Estimated by a model fitted to DFT

[ML-estimated r2SCAN+rVV10] Fm-3m Rh(111) on Pm-3m SrTl(111): work per unit area to separate the interface into two free surfaces = 2.81 J/m²
[ML-estimated r2SCAN+rVV10] tetragonal YSi₂ (001)/hexagonal SrCuAs (101̄0) (remark: this method failed a lab check: work of separation): work per unit area to separate the interface into two free surfaces = 1.27 J/m²
[ML-estimated r2SCAN+rVV10] Pm-3m PrB6(111) on R-3c Ga2O3(0001) (remark: this method failed a lab check: work of separation): work per unit area to separate the interface into two free surfaces = 1.35 J/m²
[ML-estimated r2SCAN+rVV10] orthorhombic LaYO₃ (100)/monoclinic As₂S₃ (010): work per unit area to separate the interface into two free surfaces = 0.59 J/m²
[ML-estimated r2SCAN+rVV10] Cu (111) on top of B-ended aluminium diboride-type ScB₂ (112̄1) (remark: this method has passed no lab check, and failed one on pairs that react): reversible work per unit area to separate the interface into two free surfaces = 3.68 J/m²
[ML-estimated r2SCAN+rVV10] Al₃Sc (111) on top of rock salt-type KCl (001) (remark: this method failed a lab check: a work of adhesion's change between two substrates): reversible work per unit area to separate the interface into two free surfaces = 0.31 J/m²
[ML-estimated r2SCAN+rVV10] tetragonal ZnSnP₂ (110)/cubic InP (110): work per unit area to separate the interface into two free surfaces = 1.73 J/m²
[ML-estimated r2SCAN+rVV10] hexagonal Tc (0001)/rhombohedral KLaTe₂ (011̄2) (remark: this method failed a lab check: work of separation): work per unit area to separate the interface into two free surfaces = 1.56 J/m²